Task: estimate the ML-r2SCAN meta-GGA result for the (001) surface plane of SrYCuTe₂O (Cmcm).
Answer: energy of occupied surface states above the valence band maximum 0.193 eV

Task: estimate the ML-r2SCAN meta-GGA result for Lu2Zr3In4 (P21/c).
Answer: percentage of solar radiation absorbed by an opaque slab 46.5 %